Formula	Space group	System	Method	Remark	Result
Rb2AgHoF6	I4/m	-	ML-r2SCAN	-	electron band mass 0.56 m₀
stack of two FeNiNb4 monolayers	-	-	ML-r²SCAN+rVV10	this method failed a lab check	ideal work of separation 0.381 J m⁻²
Mg2Al2RhO3F7	C2/c	-	ML-r2SCAN	-	electron band mass 5.3 m₀
Ba3ScMo2O9	Cm	-	ML-r²SCAN+U	without LO-TO splitting	highest phonon wavenumber at q = 0 (without LO–TO splitting) 774 cm⁻¹
LaYTi2O6	Pmc2_1	absolute temperature 300 K	ML-r²SCAN+U	-	isotope-pure lattice thermal conductivity (LTC) 3.9 W/mK
AgBe2InSe4	I-42m	(001) surface, from the bulk band edges	ML-r²SCAN+rVV10	-	VBM depth below vacuum 5.40 eV
Mn3V2O8	I41/a	-	ML-r²SCAN+U	without LO-TO splitting	highest phonon wavenumber at q = 0 (without LO–TO splitting) 859 cm⁻¹
orthorhombic Tl2Cd2(SO4)3	-	(001) surface	an ML model of the study of adsorption in HSE06 (starting from r²SCAN+rVV10's structures)	-	HSE06 adsorption energy of CO -0.16 eV
LiSr3Ti5Nb3O21	Cmc21	(112) surface	ML-r2SCAN	-	surface formation energy 1.12 J m⁻²
amorphous B0.8Ti0.2O1.6 on top of 4H-SiC	-	-	ML-r²SCAN with hybrid band edges	a learned potential made the glass; this method failed a lab check	electron injection barrier 1.38 eV
crystalline WZrC2 deposited on amorphous HfO2, interfacial oxygen 7 nm⁻²	-	-	ML-r2SCAN	a learned potential made the glass	unrelaxed work of separation 2.52 J m⁻²
C2H8I3NSn	Pna2_1	-	ML-HSE06	-	estimated band-gap energy 3.08 eV